# Predictions of a model fitted to DFT for materials that may not exist (not simulated directly)

- La3Ag3As4 (No. 220): ML-r²SCAN energy of formation -1.00 eV/atom
- ZnSnSe3(110) (No. 122): ML-r²SCAN+rVV10 ionization energy 5.94 eV
- bilayer of PbPO3F: ML-r²SCAN+rVV10 (remark: this method failed a lab check) work of separation 0.354 J/m²
- ZrCo3(110) (No. 221): ML-r²SCAN work function 4.07 eV